Estimated by a model fitted to DFT

NiAl(110) in contact with HfSi2(111) (C49 type) / surrogate r²SCAN+rVV10 (remark: this method has passed no lab check, and failed one on pairs that react) / ideal work of separation (W_sep): 2.6 J m-2
I4/m Ga2Te5(100) on Pmn21 Cu2CdSiSe4(010) / surrogate r²SCAN+rVV10 / separation work: 0.3 J m-2